According to ML-r²SCAN, P₃V₅ (No. 139) has an interband ε2 (2 eV) of 22.4. At the ML-r²SCAN level, F₃O₃TaZr (No. 62) shows a hole density of states mass of 5.1 m_e. According to ML-r2SCAN+rVV10 shifted to the HSE06 gap, BH₉N₂OS₁₃Tl₂ (No. 9) has a birefringence at long wavelengths of 0.143. According to ML-r2SCAN+U, O₄Rh₂Zn (No. 62) has a volume of 10.6 Å³ per atom.